Estimates for ideal, clean interfaces

I4/mmm TiAl3(001) on I41md TaP(001) by ML-predicted r²SCAN+rVV10 => ideal work of separation 4.46 J m-2
NiAl (110)/Nb-terminated NbB2 (0001) by ML-predicted r²SCAN+rVV10 (remark: this method has passed no lab check, and failed one on pairs that react) => ideal work of separation 4.45 J m-2
Cmcm ZrSi(001) on Pm-3n Mo3Si(100) by ML-predicted r²SCAN+rVV10 => ideal work of separation 4.22 J m-2
I4/mcm Mo2B(211) on I4/mmm TiGa3(112) by ML-predicted r²SCAN+rVV10 => ideal work of separation 3.76 J m-2